Estimates for ideal, clean interfaces

compound, functional, remark, result
orthorhombic CoB(210) grown on cubic KMgF3(100), ML-predicted r2SCAN+rVV10, this method failed a lab check: work of separation, separation work 0.67 J/m^2
cubic Na2S(110) grown on cubic RbI(110), ML-predicted r2SCAN+rVV10, -, separation work 0.26 J/m^2
Bi(0001) on Ti-ended Ti3SiC2(0001) (312 MAX structure), ML-predicted r2SCAN+rVV10, "this method has passed no lab check, and failed one on pairs that react", ideal work of separation (W_sep) 2.23 J/m^2
CsCl-type TmTl(100) grown on cubic GaSb(110), ML-predicted r2SCAN+rVV10, this method failed a lab check: work of separation, separation work 2.08 J/m^2
cubic LuMg(100) grown on hexagonal Nb3Se4(10-10), ML-predicted r2SCAN+rVV10, -, separation work 2.03 J/m^2
hexagonal Tc(0001) grown on ZrSi2-type HfGe2(010), ML-predicted r2SCAN+rVV10, -, separation work 3.75 J/m^2
P63/mmc Hf(10-11) on P63mc MoN(11-20), ML-predicted r2SCAN+rVV10, -, separation work 4.62 J/m^2
cubic SrO(100) grown on cubic CrN(100), ML-predicted r2SCAN+rVV10, -, separation work 1.09 J/m^2
cubic YSe(100) grown on cubic InP(110), ML-predicted r2SCAN+rVV10, this method failed a lab check: work of separation, separation work 1.07 J/m^2
P63/mmc Ru(10-11) on R-3m KNdTe2(10-14), ML-predicted r2SCAN+rVV10, this method failed a lab check: work of separation, separation work 1.81 J/m^2
cubic CdF2(111) grown on tetragonal ScPO4(100), ML-predicted r2SCAN+rVV10, -, separation work 0.95 J/m^2
cubic GaN(110) grown on α-CdP2(100), ML-predicted r2SCAN+rVV10, -, separation work 0.76 J/m^2
α-Pt2Si(101) grown on cubic TbHg(110), ML-predicted r2SCAN+rVV10, -, separation work 2.88 J/m^2
Al3Sc(111) on TaN-terminated Ta2N(−12−11), ML-predicted r2SCAN+rVV10, "this method has passed no lab check, and failed one on pairs that react", ideal work of separation (W_sep) 3.09 J/m^2
P4/mmm Sr2Nb5O9(001) on P4/mmm Ba2Nb5O9(001), ML-predicted r2SCAN+rVV10, -, separation work 2.69 J/m^2
Pnma PtSi(100) on Pa-3 CuS2(100), ML-predicted r2SCAN+rVV10, -, separation work 1.24 J/m^2
Pt(001) on baddeleyite-structured HfO2(111), ML-predicted r2SCAN+rVV10, this method failed a lab check: a work of adhesion's change between two substrates, ideal work of separation (W_sep) 1.3 J/m^2
fluorite CaF2(111) grown on orthorhombic SrCaSi(100), ML-predicted r2SCAN+rVV10, -, separation work 0.48 J/m^2
hexagonal Tm(10-11) grown on orthorhombic Ca3VN3(001), ML-predicted r2SCAN+rVV10, this method failed a lab check: work of separation, separation work 2.13 J/m^2
I4/mmm WSi2(001) on Pm-3m LaPb3(100), ML-predicted r2SCAN+rVV10, -, separation work 2.22 J/m^2
β′-TaRu(110) grown on fcc Pd(100), ML-predicted r2SCAN+rVV10, -, separation work 5.64 J/m^2
cubic LaRu2(110) grown on β′-NbRu(110), ML-predicted r2SCAN+rVV10, -, separation work 4.21 J/m^2
Pm-3m Ca3SnO(100) on P-31m CdAs2O6(10-10), ML-predicted r2SCAN+rVV10, -, separation work 2.01 J/m^2
fcc Al(110) grown on cubic ZnGa2O4(100), ML-predicted r2SCAN+rVV10, this method failed a lab check: work of separation, separation work 2.39 J/m^2